Rough figures, taken from calculations and perturbed at random

Crystal & Symmetry & System & Theory & Remark & Result \\
\hline
hafnium silicate & I4$_{1}$/amd & F$_{\mathrm{O}}$-Y$_{\mathrm{Hf}}$ complex & approximate HSE06 & - & binding energy of the complex (positive means attraction) for E$_{F}$ at the VBM 0.44 eV \\
theta-alumina & - & N$_{\mathrm{O}}$-V$_{\mathrm{Al}}$ complex & approximate HSE06 & N_O–v_Al(-3) may not be converged; N_O–v_Al(-4) may not be converged; N_O–v_Al can rearrange into a lower defect & (3−/4−) thermodynamic transition level above the valence band edge 3.65 eV \\
tetragonal SrTiO3 & I4/mcm & Fe on Ti's site & approximate HSE06 & sensitive to the host's soft mode; the perfect host can distort, which the reference lacks & (1−/2−) thermodynamic transition level above the valence band edge 3.44 eV \\
monoclinic zirconia & - & Mg$_{\mathrm{Zr}}$-Ta$_{\mathrm{Zr}}$ complex & approximate HSE06 & the host may rearrange around Mg_Zr–Ta_Zr(+2); the host may rearrange around Mg_Zr–Ta_Zr(+1) & (2+/1+) thermodynamic transition level above the valence band edge 0.66 eV \\